Estimates, from a fitted model

# ML-estimated characteristic Debye temperature [kelvin]; ML-estimated average volume per atom [Å³]; ML-estimated modulus of rigidity [GPa]
Mo5PGa0.03B1.97 = 494, 12.30, 133
Cu2P2Y = 364, 16.10, 56
AsLuS4 = 236, 23.2, 18.8
DyGe3Pt = 263, 18.95, 47.9
K0.1Fe2.82Si1.02Te2 = 240, 18.98, 26.6
TiIr2B2 = 335, 11.15, 117
AuGdPd4 = 246, 17.00, 52
CaO3Re = 486, 11.59, 89
TaFe0.8Ru0.2Si = 376, 13.71, 114
In0.0405Nb0.7695CoSb = 365, 17.75, 72
Si0.9987Ga0.0013O2 = 580, 13.02, 44.6
Ge3PtSe2 = 269, 20.3, 35.4
Ba2Cr3Sb3 = 209, 27.0, 22.9
In3Zr = 293, 22.1, 52
ZnGaAgTe3 (Cm) = 191, 29.2, 18.9
In3LaNi = 229, 22.8, 33.6
CoP0.98As0.02 (Pnma, No. 62) = 557, 11.75, 104
Bi2O10Te3 = 261, 14.52, 32.4
AgBi2Pd = 155, 23.2, 21.0
NbSiTiV = 477, 15.29, 94
AlO0.03Br2.97 (P21/c) = 114, 33.9, 3.86
LaFeAs0.5P0.5O = 340, 17.19, 49.0
As2Ni3Se2 = 265, 16.03, 33.8
Ni5Sr = 362, 14.46, 56